Learned estimates of DFT results (not calculations).

Mn6In5Al in #71 | ML-DFT (r2SCAN) | shear modulus 45.9 GPa
LaGaO3/K0.5Na0.5TaO3 on LSAT(001) | an ML model of a dielectric-dependent hybrid + spin-orbit coupling (remark: this method failed a lab check) | electron barrier from the first layer into the second -1.94 eV
ZnS0.1875Te0.8125–Al0.875Ga0.125Sb heterointerface, coherently strained to (001)-oriented InP | ML-HSE06 + spin-orbit coupling (remark: this method failed a lab check) | electron barrier from the first layer into the second -0.15 eV
Ca2V6Si3N4 in P-6m2 | ML-DFT (r2SCAN) | shear modulus 97 GPa
BaBeAsF in P4/nmm, (001) surface | an ML model of the study of adsorption in HSE06+D4 (starting from r2SCAN's structures) | adsorption energy of H by HSE06+D4 1.01 eV
amorphous SiO2–HfO2 dielectric stack incorporating a layer of U–Ra–O with cation fractions of 50% U and 50% Ra | ML-DFT (r2SCAN) (remark: a learned potential made the glass; this method failed a lab check; the HfO2 is largely crystalline) | threshold shift -0.572 V
Y9ScUNb3Al2 in I-4, (100) surface | ML-DFT (r2SCAN) | surface energy 1.19 J/m²
β-gallia-type Ga2O3 (100) covered by CoAl (110) | ML-r2SCAN+rVV10 (remark: this method failed a lab check) | work of separation 0.96 J/m²
CsK2ReO4 in I-4, (103) surface | ML-DFT (r2SCAN) | surface energy 0.32 J/m²
Gd2Te3 (gadolinium(III) telluride) in #70, (111)-oriented surface, from the bulk band edges | ML-r2SCAN+rVV10 | ionization potential 5.18 eV
Sb2TeSe2 in #12 | ML-hybrid DFT (HSE06) | estimated band gap 0.84 eV
GaAs0.875Sb0.125/AlAs on In0.9625Ga0.0375P(110) | ML-HSE06 + spin-orbit coupling (remark: this method failed a lab check) | electron barrier from the first layer into the second 0.63 eV
InP–MgSe0.75Te0.25 heterointerface, coherently strained to (001)-oriented InP | ML-HSE06 + spin-orbit coupling (remark: this method failed a lab check) | electron barrier from the first layer into the second 0.83 eV
amorphous Al0.57Si0.22Hf0.21OxNy (N/(N+O) = 0.47) | ML-DFT (r2SCAN) (remark: a learned potential made the glass) | static dielectric constant 11.7
InP–In0.25Al0.75As0.5P0.5 heterointerface, coherently strained to (110)-oriented GaP0.6875Sb0.3125 | ML-HSE06 + spin-orbit coupling (remark: this method failed a lab check) | electron barrier from the first layer into the second 0.27 eV
Bi2Te3 (bismuth telluride) in #62, Ca_{Bi} defect, Δμ at the growth limit of lowest defect ΔHf | ML-r2SCAN+rVV10 with HSE06 band edges (remark: further charges may be stable) | formation energy with Fermi level in mid gap 0.44 eV
P63/mmc Mg(10-11) on Ibam SiSe2(110) | ML-r2SCAN+rVV10 with HSE06 band edges (remark: this method failed a lab check) | electron barrier 0.18 eV
MgZn2Te3 (11-1) surface in #9 | ML-r2SCAN+rVV10 | ionization potential 5.66 eV
AcTaAl2MoO10 in #163 | ML-DFT (r2SCAN) | mean electron effective mass 2.26 electron masses
CrSn4O11 in #2 | ML-hybrid DFT (HSE06) | electronic permittivity 4.50
Zn2FeH6 in #225 | ML-DFT (r2SCAN) | electronic permittivity 6.06
Sr2ZrO4 in Pbam, neutral Sr vacancy, Sr-rich | ML-DFT (r2SCAN) | formation energy 8.93 eV
MgGa2SiSb4 in #82 | ML-HSE06 with spin-orbit coupling | estimated band gap 0.81 eV
Pd9GaSb2 (111) surface in #123 | ML-DFT (r2SCAN) | adsorption energy of F by r2SCAN -0.43 eV